Approximate values from a learned model for materials that may not exist:

At the ML-HSE06 + spin-orbit coupling level, the ZnSe1−xTex (x = 0.75)–ZnTe heterointerface, (001) orientation, at the in-plane lattice constant of ZnTe (remark: this method failed a lab check) shows a VBO (first layer − the second layer) of -0.1 eV.
According to ML-HSE06 + spin-orbit coupling, the GaP1−xSbx (x = 0.4375)–MgS0.8125Se0.125Te0.0625 heterointerface, (110) orientation, at the in-plane lattice constant of GaAs (remark: this method failed a lab check) has a VBO (first layer − the second layer) of 2.0 eV.
At the ML-HSE06 + spin-orbit coupling level, the GaAs1−xPx (x = 0.0625)–In0.5625Ga0.4375As0.3125P0.6875 heterointerface, (001) orientation, at the in-plane lattice constant of InP (remark: this method failed a lab check) shows a VBO (first layer − the second layer) of 0.3 eV.
According to ML-HSE06 + spin-orbit coupling, Hg0.1875Zn0.8125Se/Hg0.5Zn0.5S on ZnSe(001) (remark: this method failed a lab check) has a VBO (first layer − the second layer) of 0.4 eV.
According to ML-HSE06 + spin-orbit coupling, the Cd0.625Mg0.375S0.1875Se0.8125–InAs1−xSbx (x = 0.0625) heterointerface, (001) orientation, at the in-plane lattice constant of InSb (remark: this method failed a lab check) has a VBO (first layer − the second layer) of -1.0 eV.
According to ML-HSE06 + spin-orbit coupling, In0.625Ga0.375Sb/GaAs0.25Sb0.75 on GaSb(001) (remark: this method failed a lab check) has a VBO (first layer − the second layer) of 0.2 eV.
According to ML-HSE06 + spin-orbit coupling, the InxGa1−xAs (x = 0.4375)–InxAl1−xP (x = 0.875) heterointerface, (001) orientation, at the in-plane lattice constant of GaAs (remark: this method failed a lab check) has a VBO (first layer − the second layer) of 0.6 eV.
At the ML-HSE06 + spin-orbit coupling level, the AlxGa1−xP (x = 0.1875)–In0.0625Ga0.9375P0.625Sb0.375 heterointerface, (001) orientation, at the in-plane lattice constant of ZnTe (remark: this method failed a lab check) shows a VBO (first layer − the second layer) of -0.4 eV.
According to ML-HSE06 + spin-orbit coupling, the AlxGa1−xAs (x = 0.5)–Si1−xGex (x = 0.6875) heterointerface, (001) orientation, at the in-plane lattice constant of GaAs (remark: this method failed a lab check) has a VBO (first layer − the second layer) of -0.6 eV.
At the ML-HSE06 + spin-orbit coupling level, the MgS1−xSex (x = 0.6875)–InxAl1−xAs (x = 0.4375) heterointerface, (001) orientation, at the in-plane lattice constant of In0.5Al0.5As (remark: this method failed a lab check) shows a VBO (first layer − the second layer) of -1.7 eV.
According to ML-HSE06 + spin-orbit coupling, the Al0.5Ga0.5As0.25P0.75–InxGa1−xP (x = 0.5625) heterointerface, (001) orientation, at the in-plane lattice constant of In0.125Ga0.875As (remark: this method failed a lab check) has a VBO (first layer − the second layer) of 0.0 eV.
According to ML-HSE06 + spin-orbit coupling, Al0.25Ga0.75As0.5625Sb0.4375/In0.5Al0.25Ga0.25As0.3125P0.6875 on InP(001) (remark: this method failed a lab check) has a VBO (first layer − the second layer) of 0.6 eV.
At the ML-HSE06 + spin-orbit coupling level, the Al0.625Ga0.375As0.8125P0.1875–GaAs heterointerface, (001) orientation, at the in-plane lattice constant of AlP0.5625Sb0.4375 (remark: this method failed a lab check) shows a VBO (first layer − the second layer) of -0.4 eV.
At the ML-HSE06 + spin-orbit coupling level, Al0.375Ga0.625As/In0.5Al0.5As0.375P0.625 on GaAs(001) (remark: this method failed a lab check) shows a VBO (first layer − the second layer) of 0.3 eV.
According to ML-HSE06 + spin-orbit coupling, In0.125Al0.625Ga0.25N/In0.1875Al0.375Ga0.4375N on GaN(0001) (remark: this method failed a lab check) has a VBO (first layer − the second layer) of -0.2 eV.
At the ML-HSE06 + spin-orbit coupling level, the In0.3125Al0.5625Ga0.125Sb–ZnxCd1−xS (x = 0.3125) heterointerface, (001) orientation, at the in-plane lattice constant of InAs (remark: this method failed a lab check) shows a VBO (first layer − the second layer) of 1.6 eV.
According to ML-HSE06 + spin-orbit coupling, the Sn1−xGex (x = 0.25)–Ge heterointerface, (110) orientation, at the in-plane lattice constant of Ge (remark: this method failed a lab check) has a VBO (first layer − the second layer) of 0.6 eV.
According to ML-HSE06 + spin-orbit coupling, GaAs0.25Sb0.75/Hg0.5Zn0.5S0.9375Se0.0625 on In0.25Al0.75As(001) (remark: this method failed a lab check) has a VBO (first layer − the second layer) of 1.6 eV.
According to ML-HSE06 + spin-orbit coupling, the In0.375Ga0.625P0.125Sb0.875–InxAl1−xP (x = 0.75) heterointerface, (001) orientation, at the in-plane lattice constant of GaSb (remark: this method failed a lab check) has a VBO (first layer − the second layer) of 0.9 eV.
At the ML-HSE06 + spin-orbit coupling level, the InxGa1−xN (x = 0.1875)–In0.3125Al0.5625Ga0.125N heterointerface, (0001) orientation, at the in-plane lattice constant of AlN (remark: this method failed a lab check) shows a VBO (first layer − the second layer) of 0.2 eV.
According to ML-HSE06 + spin-orbit coupling, AlSb/In0.25Al0.75As0.25Sb0.75 on In0.25Al0.75Sb(001) (remark: this method failed a lab check) has a VBO (first layer − the second layer) of 0.0 eV.
At the ML-HSE06 + spin-orbit coupling level, the Al0.125Ga0.875As0.375P0.625–Si1−xGex (x = 0.875) heterointerface, (110) orientation, at the in-plane lattice constant of Ge (remark: this method failed a lab check) shows a VBO (first layer − the second layer) of -0.8 eV.
According to ML-HSE06 + spin-orbit coupling, In0.625Ga0.375As/CdS0.4375Se0.5625 on InP(110) (remark: this method failed a lab check) has a VBO (first layer − the second layer) of 1.0 eV.
At the ML-HSE06 + spin-orbit coupling level, the InAs1−xPx (x = 0.5625)–InxAl1−xSb (x = 0.0625) heterointerface, (110) orientation, at the in-plane lattice constant of In0.75Ga0.25P (remark: this method failed a lab check) shows a VBO (first layer − the second layer) of -0.7 eV.